Rough figures, taken from calculations and perturbed at random.

The approximate r²SCAN+rVV10 with HSE06 band edges functional places the valence band offset (Ca₃BiN relative to LaYO₃) for the Pm-3m Ca₃BiN(110)/Pnma LaYO₃(100) interface at about 4.64 eV.
Next is interstitial Mo (Moᵢ) diffusion in diamond-cubic Ge (Fd-3m, q = 0) (remark: At the highest saddle the closed shell isn't the lowest electronic state; If the spin changes on the way, to 2 unpaired electrons, the barrier in r2SCAN in the smaller cell could be as low as 0.80 eV; If the spin changes on the way, to 4 unpaired electrons, the barrier in r2SCAN could be as low as 0.80 eV; If the spin changes on the way, to 4 unpaired electrons, the barrier in HSE06 could be as low as 0.87 eV), where approximate r²SCAN puts the 3D migration barrier at about 1.3 eV.
What does approximate HSE06 give for the binding energy of the complex (EF at the VBM, positive if bound) of a missing Ga atom complexed with a missing P atom in zinc-blende GaP (remark: v_Ga can rearrange into a lower defect; v_P can rearrange into a lower defect)? about 1.69 eV.
With the approximate r²SCAN functional, the relative energy of the most stable configuration found at 4.4 Å separation (q = -3, closest pair set to zero) for C on O's site next to La on Zr's site in monoclinic ZrO2 (P21/c) works out to -0.51 eV.
The short answer is that the approximate PBE0 transition level ε(2-/-) measured from the VBM for a missing La atom in rhombohedral LaAlO₃ is about 0.98 eV.
For the segregation energy per point defect of a Σ3(111) GB in Ir with Si segregated to one large-volume and one small-volume substitutional site per 2-fold supercell, approximate LDA (Quantum ESPRESSO, on a learned potential's structure, grain ang: 13, mesh ang: 40) yields about -1.51 eV.
Approximate HSE06 predicts the metastable transition level ε(0/+) measured from the VBM for a Cl dopant on a C site complexed with interstitial N in 4H-SiC to be 1.7 eV.
The 3D migration barrier for vacancy-assisted diffusion of substitutional C on N sites in hexagonal BN (P6₃/mmc, q = 0), according to approximate r²SCAN, is 6.21 eV.
Applied to an I4/mmm ZrAl₃(001)/P2₁2₁2 Pd₇Se₄(010) junction, approximate r²SCAN+rVV10 gives the ideal work of separation as 3.8 J/m².
